Learned estimates of DFT results for materials that may not exist (not calculations).

ML-r²SCAN run on OSY (No. 64), (100) facet finished: surface energy = 0.8 J/m2
ML-r2SCAN with HSE06 band edges run on interface between Au5Sn and AlP(110) (remark: this method failed a lab check) finished: electron barrier = 1.0 eV
ML-r²SCAN run on BiPt/a-HfO2 stack (remark: a learned potential made the glass) finished: unrelaxed work of separation = 0.2 J/m²
ML-r2SCAN+rVV10 run on Ga(010) on KBr(001) (rock salt structure) (remark: this method failed a lab check) finished: work of separation = 0.2 J/m²
ML-r2SCAN+rVV10 run on film of cubic PtSn2(110) on trigonal Te(10-10) (remark: this method failed a lab check) finished: work of separation = 0.6 J/m²
ML-r2SCAN+rVV10 run on Ge15H64Zr (No. 1), (10-2) facet finished: surface energy = 0.1 J/m2
ML-r²SCAN run on PtTe on AlN(0001) finished: interface energy = 1.8 J/m²
ML-r²SCAN run on Ba3Cd8Pt4 (No. 225), neutral Ba-site vacancy (VBa), Ba-rich finished: formation energy = 2.1 eV
ML-GW (G0W0@r2SCAN) run on Ca2V3(PF6)F18 (R3m) finished: predicted band gap = 7.6 eV
ML-HSE run on Ba2PF (R-3m), (0001) surface, from the bulk band edges finished: ionization energy = 3.1 eV
ML-r²SCAN run on Co0.56Ba0.14B0.21P0.09 amorphous alloy (remark: a learned potential made the glass) finished: formation energy = -0.1 eV/atom
ML-HSE run on Cr4Cu2O21Ti5 (No. 5) finished: electronic permittivity = 6.7
ML-r²SCAN run on CaF4N (No. 140), (100) facet finished: ionization energy = 8.2 eV
ML-r2SCAN+U run on Lu5Cr3O13 (P21) finished: hole mass = 9 m_e
ML-HSE06 + spin-orbit coupling run on Sn0.09375Ge0.90625–Ga0.25Al0.75As heterointerface grown on GaAs(001) (remark: this method failed a lab check) finished: electron barrier from the first layer into the second = 0.2 eV
ML-r²SCAN run on As2Co2Pr (No. 139) finished: phonon-limited resistivity at 300 K = 29 μΩ cm
ML-r²SCAN run on N2O9Ti7 (No. 12), (31-2) facet finished: work function = 3.3 eV
ML-r2SCAN+rVV10 run on Ni(001) deposited on OsB2(110) (remark: this method failed a lab check) finished: work of separation = 4.6 J/m²
ML-r2SCAN+rVV10 run on amorphous Si51Na24Ge15Al10 oxide (remark: a learned potential made the glass) finished: Young's modulus = 58 GPa
ML-r²SCAN run on CaMg14Ru (No. 38) finished: formation energy = 0.0 eV/atom
ML-HSE run on CeInO7Sn2 (No. 115) finished: predicted band gap = 1.4 eV
ML-r²SCAN run on interface between AuIn2 and 3C-SiC(110) finished: interface energy = 2.3 J/m²
ML-HSE run on O47Sb32Sn (No. 1), (101) facet, from the bulk band edges finished: ionization energy = 5.6 eV
ML-r²SCAN run on MgPtTeO6 (P-31c), at 300 K finished: isotopically pure lattice thermal conductivity = 16 W/(m K)
ML-r2SCAN+rVV10 run on Co2GeS4 (No. 82), (100) facet finished: ionization energy = 5.8 eV
ML-r²SCAN run on NASICON-type BaO24P6Zr4 finished: mean lattice thermal conductivity with one isotope of each element at 300 K by the Boltzmann equation in r2SCAN = 1.1 W/(m K)
ML-r2SCAN+rVV10 with HSE06 band edges run on V(110) deposited on NaF(001) finished: electron barrier = 2.3 eV
ML-r2SCAN with HSE06's shift run on a-Ge0.47Sb0.09Te0.3Se0.14 (remark: a learned potential made the glass; this method failed a lab check) finished: predicted Tauc gap = 0.4 eV
ML-r2SCAN with HSE06 band edges run on interface between YPt3 and Ge(001) (remark: this method failed a lab check) finished: electron barrier = 0.6 eV
ML-RPBE run on NdCu2Sn2 (I4/mmm), (112) surface finished: adsorption energy of N by RPBE = 0.5 eV
ML-r2SCAN+rVV10 with HSE06 band edges run on cubic Na2Se(110) deposited on trigonal SiO2(10-11), coincidence cell 2 finished: valence offset (film less substrate) = 3.5 eV
ML-r2SCAN+rVV10 run on In2S5Se2Sr4 (No. 127), at 300 K finished: isotopically pure lattice thermal conductivity = 1.2 W/(m K)